Machine-learning estimates, not calculations

ScTaO4 (11-1) (P2/c)/Ba2ZnAs2 (010) (Ibam) was studied in estimated r2SCAN+rVV10, where its work of separation equals 0.75 J/m².
Within estimated r2SCAN+rVV10, Zn (0001) (P63/mmc)/CdCl2 (0001) (R-3m) (remark: this method failed a lab check: work of separation) is found to have a work of separation of 0.26 J/m².
SrPd5 (10-10) (P6/mmm)/ThCu2P2 (0001) (P-3m1) was studied in estimated r2SCAN+rVV10 (remark: this method failed a lab check: work of separation), where its work of separation equals 2.48 J/m².
Within estimated r2SCAN+rVV10, ThN (111) (Fm-3m)/NiSi (111) (Pnma) is found to have a work of separation of 3.94 J/m².
TiW (110) (Fd-3m) [bcc (110)]/TaB2 (10-12) (P6/mmm) was studied in estimated r2SCAN+rVV10, where its work of separation equals 4.65 J/m².
Within estimated r2SCAN+rVV10, SrPd2 (100) (Fd-3m)/Al (100) (Fm-3m) is found to have a work of separation of 3.19 J/m².
Within estimated r2SCAN+rVV10, Fe(110) on HfO2(100) (polar orthorhombic hafnia structure) (remark: this method failed a lab check: a work of adhesion's change between two substrates) is found to have a work of separation of 1.76 J/m².
TaTe2 (20-1) (C2/m)/PtIn2 (110) (Fm-3m) was studied in estimated r2SCAN+rVV10, where its work of separation equals 0.84 J/m².
Within estimated r2SCAN+rVV10, Nb2Se (100) (C2/m)/TiTc (110) (Pm-3m) is found to have a work of separation of 3 J/m².
Within estimated r2SCAN+rVV10, ScRh3 (100) (Pm-3m)/NaN3 (01-12) (R-3m) (remark: this method failed a lab check: work of separation) is found to have a work of separation of 0.91 J/m².
TmMg (100) (Pm-3m)/WC (10-10) (P-6m2) was studied in estimated r2SCAN+rVV10, where its work of separation equals 4.09 J/m².
Be (0001) (P63/mmc)/SiGe (110) (F-43m) was studied in estimated r2SCAN+rVV10 (remark: this method failed a lab check: work of separation), where its work of separation equals 2.09 J/m².
Within estimated r2SCAN+rVV10, Co (111) (Fm-3m)/RuGa2 (001) (Fddd) (remark: this method failed a lab check: work of separation) is found to have a work of separation of 3.68 J/m².
Within estimated r2SCAN+rVV10, Mo3Al2C (100) (P4132)/HfGeO4 (001) (I41/a) (remark: this method failed a lab check: work of separation) is found to have a work of separation of 2.12 J/m².
Within estimated r2SCAN+rVV10, Pnma Ni2Si(100) on Pnma NiGe(001) is found to have a work of separation of 3.11 J/m².
Within estimated r2SCAN+rVV10, Fe3Al (100) (Fm-3m)/Gd3BiO3 (100) (C2/m) (remark: this method failed a lab check: work of separation) is found to have a work of separation of 2.55 J/m².
Ba3In2O6 (001) (I4/mmm)/Sr2ZnN2 (001) (I4/mmm) was studied in estimated r2SCAN+rVV10, where its work of separation equals 0.78 J/m².
Cu6Sn5 (100) (C2/c)/Ti3B4 (001) (Immm) was studied in estimated r2SCAN+rVV10, where its work of separation equals 2.7 J/m².
Within estimated r2SCAN+rVV10, NbB (001) (Cmcm)/In (001) (I4/mmm) is found to have a work of separation of 2.38 J/m².
Within estimated r2SCAN+rVV10, Fm-3m Rh(100) on P63/mmc MoS2(0001) (remark: this method failed a lab check: work of separation) is found to have a work of separation of 2.01 J/m².
the Na (110)–MoSi-ended Mo3Si (001) interface was studied in estimated r2SCAN+rVV10 (remark: this method has passed no lab check, and failed one on pairs that react), where its work of separation equals 1.52 J/m².
Within estimated r2SCAN+rVV10, SrRuO3 (100) (Pnma)/CaAg (001) (Cmcm) is found to have a work of separation of 2.74 J/m².
Within estimated r2SCAN+rVV10, Ni3Sn4 (001) (C2/m)/PmPo (100) (Fm-3m) is found to have a work of separation of 1.39 J/m².
SrZrO3 (101) (Pnma)/BaZrN2 (001) (P4/nmm) was studied in estimated r2SCAN+rVV10, where its work of separation equals 2.67 J/m².